Neural-network predictions for possibly hypothetical materials

* monoclinic Nb₄TcNiSn₄ in P2/m, No. 10, (013) surface plane: an ML model of the study of adsorption in HSE06 (starting from r2SCAN's structures) DFT-HSE06 adsorption energy of atomic oxygen -1.6 eV
* FeSi4Ni2B4Ir in R3m, (0001) surface: ML-DFT-r2SCAN WF 5.0 eV
* triclinic Si₃CeO₈ in P-1, No. 2: ML-r2SCAN+U hole effective mass m_h* 6 m_0
* SrInAsS in R3m, As vacancy: ML-DD-RSH-CAM (remark: further charges may be stable) acceptor level (0/-1) above E_v 1.1 eV
* monoclinic La₃In₂Sn₂MoO₁₅ in Cc, No. 9: ML-DFT-HSE06 optical dielectric constant 4.6
* cubic InSb(110)/cubic PbTiO₃(100) heterointerface: ML-r2SCAN+rVV10 with HSE06 band edges valence band offset ΔE_v (positive if lower in PbTiO₃) 2.1 eV
* NbIr₃/β-Ga₂O₃(001) Schottky contact: ML-DFT-r2SCAN specific interfacial energy 2.1 J/m^2
* amorphous Sn42Zn32Ga26 oxide: ML-DFT-r2SCAN (remark: a learned potential made the glass) static dielectric constant 14
* Ta₂AlC/AlSb(001) Schottky contact: ML-r2SCAN with HSE06 band edges (remark: this method failed a lab check) electron barrier height 0.8 eV
* cubic Cu₃CoSe₄ in P-43m, No. 215: ML-DFT-HSE06 predicted E_gap 0.0 eV
* monoclinic ScNbO₄ in P2/c, No. 13: ML-DFT-r2SCAN optical dielectric constant 4.9
* Y8PbTa6MoO32 in P1: ML-DFT-r2SCAN predicted E_gap 2.5 eV
* a-TiHfON (31.5 at.% Ti, 3.9 at.% Hf, 52.3 at.% O and 12.3 at.% N): ML-r2SCAN with HSE06's shift (remark: a learned potential made the glass; this method failed a lab check) predicted Tauc-plot optical bandgap 3.4 eV
* orthorhombic CuZn₂SbSe₄ in Cmcm, No. 63, antimony antisite on the zinc site (SbZn): ML-r2SCAN with HSE06 band edges (remark: further charges may be stable) donor level (+1/0) above E_v 0.9 eV
* tetragonal Cu₂S(101)/orthorhombic SrZrO₃(010) stack: ML-r2SCAN+rVV10 (remark: this method failed a lab check) work per unit area to separate the interface into two free surfaces 0.9 J/m^2
* KCuFe2S4 in Cc: ML-DFT-r2SCAN static dielectric constant ε_0 12
* orthorhombic Gd₃ONTe₂ in Pnma, No. 62: ML-r2SCAN+U hole effective mass m_h* 0.6 m_0
* triclinic Na₄Al₂₀O₃₁ in P1, No. 1: ML-DFT-r2SCAN B_0 157 GPa
* monoclinic Cs₃P₂CClO₈ in P2₁, No. 4: ML-DFT-r2SCAN predicted E_gap 5.4 eV
* amorphous Mg70Si16La14 oxide: ML-r2SCAN+rVV10 (remark: a learned potential made the glass) modulus of elasticity in tension 108 GPa
* orthorhombic CaTiO₃(010)/hexagonal MoSe₂(0001) heterointerface: ML-r2SCAN+rVV10 with HSE06 band edges valence band offset ΔE_v (positive if lower in MoSe₂) -1.7 eV
* PaFe4P12 in Im-3: ML-DFT-r2SCAN (remark: without LO-TO splitting) top zone-centre optical mode 441 cm⁻¹
* triclinic Rb₃Sc₂CoF₁₂ in P-1, No. 2: ML-DFT-r2SCAN static dielectric constant ε_0 9
* a-Si-Ti-O (cation ratio Si:Ti = 82:18): ML-DFT-r2SCAN (remark: a learned potential made the glass) ΔE_f -2.9 eV/atom
* amorphous scandium zinc gallium oxide (Zn/(Sc+Zn+Ga) = 0.32, Ga/(Sc+Zn+Ga) = 0.04): ML-DFT-r2SCAN (remark: a learned potential made the glass) static dielectric constant 18
* BaPt electrode on amorphous HfSiO₄: ML-DFT-r2SCAN (remark: a learned potential made the glass) unrelaxed W_ad 1.6 J/m^2
* Mg(0001) deposited on rutile-structured OsO₂(110): ML-r2SCAN+rVV10 (remark: this method failed a lab check) reversible work per unit area to separate the interface into two free surfaces 3.3 J/m^2
* rhombohedral Mg₃Nb₂O₈ in R-3m, No. 166, temperature: 300: ML-DFT-r2SCAN isotopically pure average lattice thermal conductivity at 300 K (r2SCAN, BTE) 10 W/(m·K)
* monoclinic Ga₇AsN₈ in Cm, No. 8, gallium vacancy hopping, ion charge: 3, path: the easiest: ML-r2SCAN on a learned potential's paths activation barrier for hopping 1.8 eV
* stack of two NiAlCl₄ monolayers: ML-r2SCAN+rVV10 (remark: this method failed a lab check) energy per unit area required to separate the layers 0.18 J/m^2
* orthorhombic Mn₆Zn₅Al in Cmmm, No. 65: ML-DFT-r2SCAN elastic shear modulus 56 GPa
* Au(001) deposited on Hf-terminated orthorhombic perovskite-structured SrHfO₃(101): ML-r2SCAN+rVV10 with HSE06 band edges electron barrier height 3.1 eV